The numbers that follow are not calculations or measurements: all are machine-learned estimates of what the specified method would give. Some random noise has been added.

We consider Cd on Al's site next to interstitial S in theta-Al2O3 (C2/m), for which the estimated HSE06 pair binding energy for neutral defects (energy released on pairing) is 1.81 eV.
The short answer is that the estimated HSE06 binding energy (positive if they attract) (between neutral defects) for Br on As's site next to Si on As's site in zinc-blende AlAs (F-43m) is 1.6 eV.
The binding energy (positive if they attract) (between neutral defects) for the complex formed by Te-site P and interstitial Ta in zincblende CdTe, according to estimated HSE06, is 2.3 eV.
Within the estimated HSE06 approximation, the Eb for neutral defects (isolated defects minus complex) for the (As(O) + Cr(i)) complex in ordered Hf0.5Zr0.5O2 (Pc, modeled as an ordered alloy) takes the value 3.73 eV.
The pair binding energy for neutral pair from neutral constituents (positive = bound) for a defect pair of a Cl interstitial and a Ru interstitial (Cl_i–Ru_i) in cubic BN (F-43m, #216), according to estimated HSE06, is 3.32 eV.
Estimated HSE06 puts the binding energy (energy cost of separating the pair) for neutral pair from neutral constituents for O_i-Va_Hf in monoclinic HfO2 at 3.6 eV.
If estimated HSE06 is used for the B-F pair (Bᵢ–Fᵢ) in ZnTe, the resulting association energy for neutral pair from neutral constituents (isolated defects minus complex) is 3.5 eV.
[estimated HSE06] The binding energy (neutral defects, positive means attraction) for Br on O's site next to F on O's site in monoclinic HfO2 (P21/c) is 0.5 eV.
Turning to a zinc–calcium defect pair (Zn_Zr–Ca_Zr) in baddeleyite (zirconium(IV) oxide), the estimated HSE06 E_bind (energy released on pairing) for neutral defects amounts to -0.3 eV.
The table lists the estimated HSE06 binding energy for neutral pair from neutral constituents (isolated defects minus complex) for lithium in an interstitial position complexed with ruthenium in an interstitial position in ZnTe (zinc telluride) as 0.7 eV.
With the estimated HSE06 functional, the pairing energy (neutral defects, positive if bound) for the Mn–Se complex (Mn_Al–Se_O) in theta-aluminum(III) oxide works out to 0.59 eV.
At the estimated HSE06 level, the Eb (positive if bound) for neutral pair from neutral constituents for Mo on Zn's site next to interstitial S in ZnTe (F-43m) is 2.9 eV.
The table lists the estimated HSE06 E_bind for neutral defects (positive means attraction) for the vacancy–rhenium complex (V(P)–Re(Ga)) in zinc-blende GaP (F-43m, #216) as 0.8 eV.
The table lists the estimated HSE06 binding energy of the complex (neutral defects, positive = bound) for a defect pair of an yttrium-on-silicon substitution and a sulfur-on-nitrogen substitution in β-N4Si3 (#176) as 5.8 eV.
